Estimates from a network trained on simulations for known or invented materials

With an ML model of a dielectric-dependent hybrid + spin-orbit coupling, we obtain for the interface of NaTaO$_3$ with BaTiO$_3$, strained to CaTiO$_3$ (001) (remark: this method failed a lab check) a valence band offset E$_v$(first layer) − E$_v$(second layer) of -0.81 eV.

Calculations on the interface of Pb$_{0.5}$Ca$_{0.5}$HfO$_3$ with LaScO$_3$, strained to BiScO$_3$ (001) with an ML model of a dielectric-dependent hybrid + spin-orbit coupling (remark: this method failed a lab check) yield a valence band offset E$_v$(first layer) − E$_v$(second layer) of 1.06 eV.

With an ML model of a dielectric-dependent hybrid + spin-orbit coupling, we obtain for the interface of PbTi$_{0.25}$Hf$_{0.75}$O$_3$ with PbHfO$_3$, strained to PbTiO$_3$ (001) (remark: this method failed a lab check) a valence band offset E$_v$(first layer) − E$_v$(second layer) of 0.09 eV.

With an ML model of a dielectric-dependent hybrid + spin-orbit coupling, we obtain for the interface of CaTiO$_3$ with KNb$_{0.5}$Ta$_{0.5}$O$_3$, strained to SrTiO$_3$ (001) (remark: this method failed a lab check) a valence band offset E$_v$(first layer) − E$_v$(second layer) of 0.17 eV.

With an ML model of a dielectric-dependent hybrid + spin-orbit coupling, we obtain for BaSnO3/Sr0.5Pb0.5Sn0.75Ti0.25O3 on KNbO3(001) (remark: this method failed a lab check) a valence band offset E$_v$(first layer) − E$_v$(second layer) of -1.34 eV.

Calculations on the interface of LaSc$_{0.25}$Al$_{0.75}$O$_3$ with CaHfO$_3$, strained to SrTiO$_3$ (001) with an ML model of a dielectric-dependent hybrid + spin-orbit coupling (remark: this method failed a lab check) yield a valence band offset E$_v$(first layer) − E$_v$(second layer) of 0.38 eV.

With an ML model of a dielectric-dependent hybrid + spin-orbit coupling, we obtain for LaScO3/PbZr0.5Hf0.5O3 on Sr0.5Ca0.5HfO3(001) (remark: this method failed a lab check) a valence band offset E$_v$(first layer) − E$_v$(second layer) of -0.78 eV.

Calculations on the interface of KSb$_{0.75}$Ta$_{0.25}$O$_3$ with AgNbO$_3$, strained to SrZr$_{0.5}$Sn$_{0.5}$O$_3$ (001) with an ML model of a dielectric-dependent hybrid + spin-orbit coupling (remark: this method failed a lab check) yield a valence band offset E$_v$(first layer) − E$_v$(second layer) of -0.96 eV.

With an ML model of a dielectric-dependent hybrid + spin-orbit coupling, we obtain for the interface of β-Ga$_{1.75}$In$_{0.25}$O$_3$ with β-Ga$_{1.5}$In$_{0.5}$O$_3$, strained to β-Al$_{1.25}$Ga$_{0.75}$O$_3$ (−201) (remark: this method failed a lab check) a valence band offset E$_v$(first layer) − E$_v$(second layer) of -0.19 eV.

Calculations on the interface of CaSnO$_3$ with Sr$_{0.5}$Pb$_{0.5}$Sn$_{0.5}$Ge$_{0.5}$O$_3$, strained to Ba$_{0.5}$Ca$_{0.5}$HfO$_3$ (001) with an ML model of a dielectric-dependent hybrid + spin-orbit coupling (remark: this method failed a lab check) yield a valence band offset E$_v$(first layer) − E$_v$(second layer) of -1.12 eV.

With an ML model of a dielectric-dependent hybrid + spin-orbit coupling, we obtain for the interface of Pb$_{0.5}$Sr$_{0.5}$SnO$_3$ with KTaO$_3$, strained to La$_{0.5}$Bi$_{0.5}$InO$_3$ (001) (remark: this method failed a lab check) a valence band offset E$_v$(first layer) − E$_v$(second layer) of 0.32 eV.

With an ML model of a dielectric-dependent hybrid + spin-orbit coupling, we obtain for the interface of β-Ga$_{0.75}$Al$_{1.25}$O$_3$ with β-Ga$_2$O$_3$, strained to β-Ga$_2$O$_3$ (−201) (remark: this method failed a lab check) a valence band offset E$_v$(first layer) − E$_v$(second layer) of -0.26 eV.

With an ML model of a dielectric-dependent hybrid + spin-orbit coupling, we obtain for the interface of PbHfO$_3$ with KNbO$_3$, strained to PbHf$_{0.5}$Ti$_{0.5}$O$_3$ (001) (remark: this method failed a lab check) a valence band offset E$_v$(first layer) − E$_v$(second layer) of 0.68 eV.

With an ML model of a dielectric-dependent hybrid + spin-orbit coupling, we obtain for the interface of KNbO$_3$ with SrHfO$_3$, strained to SrTiO$_3$ (001) (remark: this method failed a lab check) a valence band offset E$_v$(first layer) − E$_v$(second layer) of 0.28 eV.

With an ML model of a dielectric-dependent hybrid + spin-orbit coupling, we obtain for CaZr0.75Hf0.25O3/SrSnO3 on KTaO3(001) (remark: this method failed a lab check) a valence band offset E$_v$(first layer) − E$_v$(second layer) of 0.29 eV.

With an ML model of a dielectric-dependent hybrid + spin-orbit coupling, we obtain for SrSn0.25Ti0.75O3/BiGaO3 on PbTiO3(001) (remark: this method failed a lab check) a valence band offset E$_v$(first layer) − E$_v$(second layer) of -0.97 eV.

With an ML model of a dielectric-dependent hybrid + spin-orbit coupling, we obtain for the interface of CaSnO$_3$ with LaSc$_{0.5}$Al$_{0.5}$O$_3$, strained to AgTa$_{0.75}$Nb$_{0.25}$O$_3$ (001) (remark: this method failed a lab check) a valence band offset E$_v$(first layer) − E$_v$(second layer) of -0.79 eV.

Calculations on the interface of Sr$_{0.5}$Pb$_{0.5}$Sn$_{0.5}$Ti$_{0.5}$O$_3$ with LaScO$_3$, strained to SrTiO$_3$ (001) with an ML model of a dielectric-dependent hybrid + spin-orbit coupling (remark: this method failed a lab check) yield a valence band offset E$_v$(first layer) − E$_v$(second layer) of 0.73 eV.

With an ML model of a dielectric-dependent hybrid + spin-orbit coupling, we obtain for the interface of β-Ga$_{0.5}$Al$_{1.5}$O$_3$ with β-Ga$_2$O$_3$, strained to β-Al$_{0.25}$In$_{0.25}$Ga$_{1.5}$O$_3$ (001) (remark: this method failed a lab check) a valence band offset E$_v$(first layer) − E$_v$(second layer) of -0.26 eV.

Calculations on the interface of PbZrO$_3$ with LaInO$_3$, strained to KTaO$_3$ (001) with an ML model of a dielectric-dependent hybrid + spin-orbit coupling (remark: this method failed a lab check) yield a valence band offset E$_v$(first layer) − E$_v$(second layer) of 0.65 eV.

With an ML model of a dielectric-dependent hybrid + spin-orbit coupling, we obtain for the interface of SrTi$_{0.75}$Zr$_{0.25}$O$_3$ with SrTi$_{0.5}$Hf$_{0.5}$O$_3$, strained to KNbO$_3$ (001) (remark: this method failed a lab check) a valence band offset E$_v$(first layer) − E$_v$(second layer) of 0.26 eV.

With an ML model of a dielectric-dependent hybrid + spin-orbit coupling, we obtain for the interface of BiSc$_{0.75}$Al$_{0.25}$O$_3$ with KTaO$_3$, strained to AgNbO$_3$ (001) (remark: this method failed a lab check) a valence band offset E$_v$(first layer) − E$_v$(second layer) of 1.03 eV.

With an ML model of a dielectric-dependent hybrid + spin-orbit coupling, we obtain for the interface of PbHfO$_3$ with BaGe$_{0.25}$Hf$_{0.75}$O$_3$, strained to PbSnO$_3$ (001) (remark: this method failed a lab check) a valence band offset E$_v$(first layer) − E$_v$(second layer) of 1.15 eV.

Calculations on SrZr0.5Ti0.5O3/CaSnO3 on La0.5Y0.5ScO3(001) with an ML model of a dielectric-dependent hybrid + spin-orbit coupling (remark: this method failed a lab check) yield a valence band offset E$_v$(first layer) − E$_v$(second layer) of 0.57 eV.

Calculations on YLuO3/SrZr0.25Ti0.75O3 on BaTiO3(001) with an ML model of a dielectric-dependent hybrid + spin-orbit coupling (remark: this method failed a lab check) yield a valence band offset E$_v$(first layer) − E$_v$(second layer) of 0.36 eV.

Calculations on the interface of β-Ga$_2$O$_3$ with β-In$_{0.5}$Al$_{1.5}$O$_3$, strained to β-Al$_{0.5}$In$_{0.25}$Ga$_{1.25}$O$_3$ (−201) with an ML model of a dielectric-dependent hybrid + spin-orbit coupling (remark: this method failed a lab check) yield a valence band offset E$_v$(first layer) − E$_v$(second layer) of 0.09 eV.

With an ML model of a dielectric-dependent hybrid + spin-orbit coupling, we obtain for the interface of β-Ga$_{0.75}$Al$_{1.25}$O$_3$ with β-In$_{0.25}$Al$_{0.75}$GaO$_3$, strained to β-AlGaO$_3$ (001) (remark: this method failed a lab check) a valence band offset E$_v$(first layer) − E$_v$(second layer) of -0.23 eV.

Calculations on the interface of PbTiO$_3$ with AgNbO$_3$, strained to PrScO$_3$ (001) with an ML model of a dielectric-dependent hybrid + spin-orbit coupling (remark: this method failed a lab check) yield a valence band offset E$_v$(first layer) − E$_v$(second layer) of 0.26 eV.

Calculations on β-Al0.25In0.25Ga1.5O3/β-AlGaO3 on β-Al1.25In0.25Ga0.5O3(001) with an ML model of a dielectric-dependent hybrid + spin-orbit coupling (remark: this method failed a lab check) yield a valence band offset E$_v$(first layer) − E$_v$(second layer) of 0.15 eV.

Calculations on the interface of β-Al$_{0.75}$In$_{0.5}$Ga$_{0.75}$O$_3$ with β-Ga$_{0.5}$Al$_{1.5}$O$_3$, strained to β-Ga$_2$O$_3$ (001) with an ML model of a dielectric-dependent hybrid + spin-orbit coupling (remark: this method failed a lab check) yield a valence band offset E$_v$(first layer) − E$_v$(second layer) of 0.42 eV.

Calculations on Ca0.5Pb0.5HfO3/Ba0.5Sr0.5HfO3 on Ba0.5Pb0.5SnO3(001) with an ML model of a dielectric-dependent hybrid + spin-orbit coupling (remark: this method failed a lab check) yield a valence band offset E$_v$(first layer) − E$_v$(second layer) of 1.36 eV.

Calculations on the interface of LaScO$_3$ with PbTi$_{0.25}$Hf$_{0.75}$O$_3$, strained to KTa$_{0.75}$Sb$_{0.25}$O$_3$ (001) with an ML model of a dielectric-dependent hybrid + spin-orbit coupling (remark: this method failed a lab check) yield a valence band offset E$_v$(first layer) − E$_v$(second layer) of -0.89 eV.